A fitted model's guesses

| Formula | Symmetry | Theory | Strongest infrared line's intensity [km/mol] |
|---|---|---|---|
| Ti₄Al₆Si₂H₈Pb₂O₂₇ | No. 1 | ML-r2SCAN+rVV10 and r2SCAN | 4275 |
| Sn₃P₂O₄F₄ | No. 9 | ML-r2SCAN+rVV10 and r2SCAN | 1395 |
| Sn(PF₆)F | No. 1 | ML-r2SCAN+rVV10 and HSE06 | 652 |
| thallium tantalum selenide | No. 217 | ML-r2SCAN+rVV10 and r2SCAN | 541 |
| C₆H₄N₂S₃ | No. 9 | ML-r2SCAN | 844 |
| pyrochlore calcium pyrotantalate | - | ML-r2SCAN | 5837 |
| CsNaSmSbO₅ | No. 129 | ML-r2SCAN | 1347 |
| MnSn(AsO4)2 | P21/m | ML-r2SCAN+U and HSE06 | 1248 |
| Na₂U₂Cd₃Se₃S₇ | No. 156 | ML-r2SCAN+rVV10 and r2SCAN | 1478 |
| Li₃GdS₃ | No. 162 | ML-r2SCAN | 1180 |
| K3VSe3S | R3m | ML-r2SCAN+rVV10 and r2SCAN | 505 |
| Mg₃Ti₂O₇ | No. 2 | ML-r2SCAN | 1405 |
| MgY₂Se₄ | No. 12 | ML-r2SCAN+rVV10 and r2SCAN | 632 |
| Tl₃MoO₃F₃ | No. 146 | ML-r2SCAN | 2308 |
| Sc₉Rh₃NO₂₀ | No. 11 | ML-r2SCAN | 4064 |
| Al₂AsP | No. 115 | ML-r2SCAN+rVV10 and r2SCAN | 884 |
| potassium zinc chloride | No. 11 | ML-r2SCAN+rVV10 and r2SCAN | 134 |
| Ga₉MoP₇O₃₄ | No. 63 | ML-PBEsol+U | 4626 |
| K4Ba3Na2Si3Se12 | P2 | ML-r2SCAN+rVV10 and r2SCAN | 637 |
| CdZnSnSe4 | I-4 | ML-r2SCAN+rVV10 and r2SCAN | 343 |
| Mg₃Ta₂O₈ | No. 15 | ML-r2SCAN | 1350 |
| Sc2NiPtO6 | P21/c | ML-r2SCAN+U and HSE06 | 1094 |
| Ti₂TaO₆ | No. 58 | ML-r2SCAN+U and HSE06 | 2641 |
| Ba₄Lu₆O₁₃ | No. 45 | ML-r2SCAN | 2704 |